Ba16Ir7RuO48 [R-3m]
functional: ML-r2SCAN+rVV10
interband ε2 (0.75 eV): 2.28

PrOsPO [P4/nmm]
functional: ML-DFT-r2SCAN
interband ε2 (0.75 eV): 2.33

La8Sb3TeSe4 [R-3m]
functional: ML-r2SCAN+rVV10
interband ε2 (0.75 eV): 5.8

Cu4AlSn3 [Pmm2]
functional: ML-DFT-r2SCAN
interband ε2 (0.75 eV): 64